In (space group I4/mmm), dilute Cu impurity by ML-r2SCAN meta-GGA => enthalpy of solution from the pure element 0.77 eV
C$_{16}$H$_{12}$BrNO$_3$ (space group P$\bar{1}$) by ML-HSE06 hybrid DFT => estimated energy gap 3.30 eV
Ti$_{22}$Ta$_2$O$_{49}$ (space group Cccm) by ML-HSE06 hybrid DFT => electronic dielectric constant 5.44
Td-MoTe$_2$/single-layer α-In$_2$Se$_3$ (octahedral indium down) junction by ML-r2SCAN+rVV10 => work per unit area to rigidly separate the interface 0.27 J m-2
Ba2CrO5 (space group C2/m) by ML-r2SCAN meta-GGA (remark: without LO-TO splitting) => maximum zone-center phonon frequency (no LO-TO splitting) 942 1/cm
CaAg2GeO4 (space group I-42m) by ML-r2SCAN meta-GGA => electron effective mass m* 0.34 m_e
Ge2Se3 (space group C2) by ML-r2SCAN meta-GGA => static relative permittivity 9.6
MnO(SO4) (space group C2/c), Mn and O on each other's sites, charge: 0 by ML-r2SCAN+U => swap energy ΔE$_{swap}$ for two nearby atoms 5.76 eV
β-(In$_x$Ga$_{1-x}$)$_2$O$_3$ (x = 0.25)/β-(In$_x$Ga$_{1-x}$)$_2$O$_3$ (x = 0.125) heterojunction, pseudomorphic on β-Ga$_2$O$_3$($\bar{2}$01) by an ML model of a dielectric-dependent hybrid+SOC (remark: this method failed a lab check) => valence band discontinuity ΔE$_v$ (positive if higher in β-In$_{0.5}$Ga$_{1.5}$O$_3$) 0.18 eV
bilayer NiBi2Te4 by ML-r2SCAN+rVV10 (remark: this method failed a lab check) => work of separation W$_{sep}$ 0.341 J m-2
indium(101)/single-layer hafnium disulfide junction by ML-r2SCAN+rVV10 with HSE06 band edges (remark: this method failed a lab check) => n-type barrier height 0.24 eV
ScPd2Au (space group Pmmn), (021) surface by ML-r2SCAN+rVV10 => WF 4.39 eV
CsTeO$_2$F (space group P2$_1$/c) by ML-r2SCAN+rVV10 => formation energy from the elements -1.88 eV atom⁻¹
Gd$_3$GaO$_6$(110)/BaPdS$_2$(110) junction by ML-r2SCAN+rVV10 with HSE06 band edges (remark: 4f levels left out) => valence band discontinuity ΔE$_v$ (positive if higher in Gd$_3$GaO$_6$) -2.02 eV
LiRaP (space group Pnma) by ML-r2SCAN+rVV10 => bulk modulus 35.9 GPa
antimony(01$\bar{1}$2)/single-layer zirconium diselenide junction by ML-r2SCAN+rVV10 => work per unit area to rigidly separate the interface 0.36 J m-2
Zn$_9$Co$_4$ (space group I4/m) by ML-r2SCAN meta-GGA => formation energy from the elements 0.02 eV atom⁻¹
sodium(110)/calcium oxide (001) interface by ML-r2SCAN+rVV10 (remark: this method failed a lab check) => W$_{sep}$ 0.33 J m-2
amorphous Si50Ga33La17 oxynitride with 53% N by ML-r2SCAN+rVV10 (remark: a learned potential made the glass) => modulus of elasticity in tension 128 GPa
iron(110)/Sn-ended calcium stannate (010) interface by ML-r2SCAN+rVV10 with HSE06 band edges => n-type barrier height 1.05 eV
SrUN$_2$ (space group R$\bar{3}$m) by ML-r2SCAN meta-GGA => estimated energy gap 0.00 eV
La$_4$Ni$_3$Co (space group Pmm2) by ML-r2SCAN meta-GGA => G 12.4 GPa
CuIn$_3$P$_2$Te$_2$ (space group P$\bar{4}$m2), C at the P position, optimal growth conditions for forming the defect by ML-r2SCAN+rVV10 with HSE06 band edges (remark: further charges may be stable) => defect formation energy at mid-gap 2.54 eV
wurtzite-stannite Ag$_2$ZnSiS$_4$(120) surface by ML-r2SCAN meta-GGA => specific surface energy 0.27 J m-2
Nb$_3$Zn$_4$Pb$_6$IO$_{23}$ (space group P$\bar{1}$) by ML-r2SCAN meta-GGA => hole effective mass 3.10 m_e
amorphous W51Ge32In17 oxide by ML-r2SCAN+rVV10 (remark: a learned potential made the glass) => modulus of elasticity in tension 42.6 GPa
Lu2MgCeO6 (space group No. 73) by ML-HSE06 hybrid DFT => static relative permittivity 17.5
PbNi2V2O8 (space group I41cd) by ML-r2SCAN+U (remark: without LO-TO splitting) => maximum zone-center phonon frequency (no LO-TO splitting) 921 1/cm
monolayer arsenene on Sn(100) by ML-r2SCAN+rVV10 => work per unit area to rigidly separate the interface 0.40 J m-2
Tb2ThMgMnB6C7 (space group Cm) by ML-r2SCAN meta-GGA (remark: 4f levels left out) => estimated energy gap 0.00 eV
CaGe(AsO4)2 (space group P21/c) by ML-r2SCAN meta-GGA => G 50 GPa
Ca$_3$AsN(110)/calcium telluride (100) junction by ML-r2SCAN+rVV10 with HSE06 band edges => valence band discontinuity ΔE$_v$ (positive if higher in Ca$_3$AsN) 1.41 eV